Estimates, from a fitted model

Columns: ML-estimated band gap [electronvolts]; ML-estimated thermal conductivity κ [W/(m K)]; ML-estimated bulk modulus [gigapascals]
Sb2V3S6 = 0.45, 1.59, 66
AlBi2S4Cl = 1.5, 0.74, 42
Ca0.1Sr1.9MgB2O6 = 7.2, 3.00, 100
Li0.48Se0.12Sn2As2 = 0.70, 3.67, 42
Tl0.75Ag0.25SbP2S6 = 2.0, 0.76, 21
HgK2Ge3Se8 = 2.2, 0.58, 20
Al0.97Y0.03N = 5.8, 25.9, 200
Sn3CdNa2Rb4S10 = 2.7, 0.68, 21
TlAsClF3 = 4.4, 0.60, 16
Si0.02P0.98 = 1.2, 11.1, 25
Al0.04B1.96PAs = 2.0, 147, 160
Cu1.7Li0.3ZnSnSe4 = 1.1, 2.39, 53
Tl0.1In1.9AgSe3Br (Fd-3m) = 1.5, 0.56, 33
Sb0.2Bi0.8SeI = 1.3, 0.58, 23
CsH3S2O6 = 6.6, 1.16, 14
Nd4FeBiS9 = 1.1, 0.90, 64
ZnTc2O8 = 3.3, 2.59, 27
GeBi4O7 = 2.9, 1.22, 76
Ag2SiS3 = 2.8, 0.274, 54
K2Te0.99Se0.01I6 = 1.4, 0.493, 14
Bi4SnS7 = 0.8, 0.77, 42
aluminum monosulfide = 2.6, 11.6, 32
IrLi3NaO4 = 1.0, 2.96, 64
K2Hg3Sn1.6Ge0.4S8 = 2.5, 0.56, 23